Compound; Theory; Remark; Valence offset (film less substrate) [eV]
Xe(100) grown on Y2MoO6(010); ML-r2SCAN+rVV10 with HSE06 band edges; -; -0.7
BaSnF6(01-12) grown on Rb2PtS2(011); ML-r2SCAN+rVV10 with HSE06 band edges; -; -6.4
MoSe2(0001) grown on AlSb(110); ML-r2SCAN+rVV10 with HSE06 band edges; -; -0.3
trigonal SiO2(10-10) grown on GeS(001); ML-r2SCAN+rVV10 with HSE06 band edges; -; -3.8
Pnma YScO3(110) on P213 ZrOS(100); ML-r2SCAN+rVV10 with HSE06 band edges; -; -1.5
NaCl(100) grown on Sb2Te3(0001); ML-r2SCAN+rVV10 with HSE06 band edges; -; -2.8
P-421m BaS3(001) on Pnnm In4Te3(010); ML-r2SCAN+rVV10 with HSE06 band edges; -; -1.8
zinc-blende BN(100) grown on YCuS2(100); ML-r2SCAN+rVV10 with HSE06 band edges; -; -1.0
Cu3VS4(100) grown on Ag3TaS4(100) [P-43m]; ML-r2SCAN+rVV10 with HSE06 band edges; -; 0.1
BaHI(001) grown on ZnO(11-20); ML-r2SCAN+rVV10 with HSE06 band edges; -; 0.6
Ag2SiS3(10-1) grown on cubic ZrO2(111); ML-r2SCAN+rVV10 with HSE06 band edges; -; 2.2
Bi2OS2(001) grown on HgCdTe2(100) [zincblende (110)]; ML-r2SCAN+rVV10 with HSE06 band edges; -; -0.5
GaSb(110) grown on AcOCl(001), fit 2; ML-r2SCAN+rVV10 with HSE06 band edges; -; 3.1
MgO(100) grown on Ba2PdF6(100), fit 2; ML-r2SCAN+rVV10 with HSE06 band edges; -; 1.4
RbAgO(100) grown on ZrSe2(0001); ML-r2SCAN+rVV10 with HSE06 band edges; -; -0.1
CaSb2O6(10-11) grown on cubic CdSe(110); ML-r2SCAN+rVV10 with HSE06 band edges; -; -2.5
BaF2(110) grown on Cu2HgGeS4(001); ML-r2SCAN+rVV10 with HSE06 band edges; -; -4.1
K2S(111) grown on CaPdF6(11-20), fit 3; ML-r2SCAN+rVV10 with HSE06 band edges; -; 3.0
cubic ZnS(100) grown on PtP2(100); ML-r2SCAN+rVV10 with HSE06 band edges; -; -1.0
Sr2GeSe4(010) grown on rhombohedral Ga2O3(10-11); ML-r2SCAN+rVV10 with HSE06 band edges; -; 2.7
Sn2S3(001) grown on BaSnF6(01-12), fit 2; ML-r2SCAN+rVV10 with HSE06 band edges; -; 5.6
trigonal GeO2(01-11) grown on CaMg2As2(0001); ML-r2SCAN+rVV10 with HSE06 band edges; -; -3.8
InN(11-20) grown on Ca2Ta2S7(100) [Fd-3m]; ML-r2SCAN+rVV10 with HSE06 band edges; -; -0.7
Cu2ZnSiTe4(001) grown on Sb2S3(100); ML-r2SCAN+rVV10 with HSE06 band edges; -; 1.4
MgCl2(0001) grown on orthorhombic CsPbBr3(010); ML-r2SCAN+rVV10 with HSE06 band edges; -; -3.3
MgTe2(110) grown on In4Te3(010); ML-r2SCAN+rVV10 with HSE06 band edges; -; -0.8
TmN(100) grown on TbPO4(100); ML-r2SCAN+rVV10 with HSE06 band edges; 4f levels left out; 4.2
TiPtGe(100) grown on AlGaN2(010) [wurtzite (10-10)]; ML-r2SCAN+rVV10 with HSE06 band edges; -; 2.1
KErTe2(0001) grown on InSe(0001) [P-6m2]; ML-r2SCAN+rVV10 with HSE06 band edges; 4f levels left out; 1.6
Cu3VSe4(110) grown on Ga2AsP(001) [zincblende (100)], fit 4; ML-r2SCAN+rVV10 with HSE06 band edges; -; -0.4
P-1 HfZrO4(101) [baddeleyite (-101)] on P-6m2 InSe(0001); ML-r2SCAN+rVV10 with HSE06 band edges; -; -1.6
InI(010) grown on SrSe(100); ML-r2SCAN+rVV10 with HSE06 band edges; -; 0.8